Rough figures, taken from calculations and perturbed at random

Formula; System; Method; Remark; Transition level above valence band (+4/+2) [eV]
monoclinic HfO2; C at the O position adjacent to Ba at the Hf position (C_O–Ba_Hf); approximate DFT-HSE06; "the host may rearrange around Ba_Hf–C_O(+4); Ba_Hf–C_O(+4) may not be converged"; 2.35